Compound; Functional; Remark; Mass density [g/cm³]
Hf0.56Al0.23Sc0.14Ta0.07O1.85 glass; ML-r²SCAN+rVV10; a learned potential made the glass; 7.58